Estimates, from a fitted model

The ML-estimated E_g^dir of CuScTe2 is roughly 1.07 eV.
The ML-estimated E_g^dir of Si0.97Ge0.03 is roughly 2.89 eV.